# Estimates from a network trained on simulations for possibly hypothetical materials

We ran ML-HSE06 + spin-orbit coupling on AlP0.75Sb0.25/Al0.25Ga0.75As0.5625P0.4375 on AlAs0.1875Sb0.8125(001) (remark: this method failed a lab check) and found that its electron barrier from the first layer into the second is 0.06 eV. We ran ML-r2SCAN meta-GGA on NaAlSn2F8 in P-1 and found that its mean electron effective mass is 0.96 electron masses.